Machine-learning estimates, not calculations

At the estimated r²SCAN+rVV10 level, HfW2(110)/SrSn2As2(0001) shows a work of separation W_sep of 2.5 J m⁻².
At the estimated r²SCAN+rVV10 level, Ba2ZnN2(001)/LiO(10-12) shows a work of separation W_sep of 1.3 J m⁻².
At the estimated r²SCAN+rVV10 level, Ag(111) on top of ScN(001) (rock salt type) (remark: this method failed its lab check) shows a work of separation W_sep of 1 J m⁻².
According to estimated r²SCAN+rVV10, Cr(110) on top of LaScO3(010) (orthorhombic perovskite type) (remark: this method failed a lab check: a work of adhesion's change between two substrates) has a work of separation W_sep of 1.7 J m⁻².
According to estimated r²SCAN+rVV10, V(100)/hexagonal MoS2(0001) (remark: this method failed a lab check: work of separation) has a work of separation W_sep of 2.3 J m⁻².
At the estimated r²SCAN+rVV10 level, P6/mmm LaGa2(10-12) on Pbcn Rh2S3(100) (remark: this method failed a lab check: work of separation) shows a work of separation W_sep of 2.5 J m⁻².
At the estimated r²SCAN+rVV10 level, XeF2(101)/SrS(100) shows a work of separation W_sep of 0.6 J m⁻².
At the estimated r²SCAN+rVV10 level, Bi2SiO5(110)/SrWO4(001) shows a work of separation W_sep of 0.5 J m⁻².